Estimates for ideal, clean interfaces

crystal  method  remark  W_sep [J/m^2]
Ag2F (10-10) [P-3m1] on top of ThRh3 (100) [Pm-3m]  estimated r2SCAN+rVV10  -  2.54
CaTi2O4 (021) [Cmcm] on top of MgCN2 (01-12) [R-3m]  estimated r2SCAN+rVV10  this method failed a lab check: work of separation  1.61
Si (110) [Fd-3m] on top of NaInS2 (10-14) [R-3m]  estimated r2SCAN+rVV10  -  0.93
Co (110) [Fm-3m] on top of HfZrO4 (001) [P-1] [baddeleyite (001)]  estimated r2SCAN+rVV10  this method failed a lab check: work of separation  1.64
SrAgP (10-12) [P63/mmc] on top of AlTaO4 (001) [Pbcn]  estimated r2SCAN+rVV10  -  1.2
Pt3Ge2 (001) [Pnma] on top of ZnS (10-10) [P63mc] [4H polytype]  estimated r2SCAN+rVV10  this method failed a lab check: work of separation  0.94
P63/mmc Be(10-11) on I-42d CuBSe2(103)  estimated r2SCAN+rVV10  this method failed a lab check: work of separation  1.12
Cmcm TaB(010) on P63/mmc Hf2S(10-10)  estimated r2SCAN+rVV10  -  3.68
P-3m1 MgI2(0001) on P21 Te2O5(001)  estimated r2SCAN+rVV10  -  0.18
HfMo2 (110) [Fd-3m] on top of Ir2Si (010) [Pnma]  estimated r2SCAN+rVV10  -  5.45
Fm-3m ScS(100) on Fm-3m YPo(100)  estimated r2SCAN+rVV10  -  0.34
Pm-3m ThTe(111) on Fm-3m Ir2P(110)  estimated r2SCAN+rVV10  -  3.5
F-43m LiZnP(110) on Pm-3m SrTiO3(110)  estimated r2SCAN+rVV10  -  1.36
Cr3C2 (001) [Pnma] on top of Cs2PtC2 (10-10) [P-3m1]  estimated r2SCAN+rVV10  this method failed a lab check: work of separation  0.85
ZnP2 (001) [P43212] on top of BiVO4 (010) [Pbcn]  estimated r2SCAN+rVV10  -  0.87
Ta (110) [Im-3m] on top of TiCoSb (100) [F-43m]  estimated r2SCAN+rVV10  this method failed a lab check: work of separation  3.51
YB12 (110) [Fm-3m] on top of BeSe (110) [F-43m]  estimated r2SCAN+rVV10  this method failed a lab check: work of separation  1.65
ZnTiO3 (0001) [R-3] on top of AlSb (110) [F-43m]  estimated r2SCAN+rVV10  -  0.54
P63/mmc Nb2GaC(0001) on Pm-3m LaMg(110)  estimated r2SCAN+rVV10  -  2.73
K (110) [Im-3m] on top of Bi4Si3O12 (110) [I-43d]  estimated r2SCAN+rVV10  this method failed a lab check: work of separation  1.32
I4/mmm ZrAl3(001) on P-3m1 HfTe2(0001)  estimated r2SCAN+rVV10  -  0.64
IrO2 (101) [P42/mnm] on top of Ta (100) [Im-3m]  estimated r2SCAN+rVV10  -  5.38
MoP2 (010) [Cmc21] on top of RuAs2 (010) [Pnnm]  estimated r2SCAN+rVV10  this method failed a lab check: work of separation  1.49
HgCdTe2 (100) [P-4m2] [zincblende (110)] on top of PtO2 (010) [Pnnm]  estimated r2SCAN+rVV10  -  1.53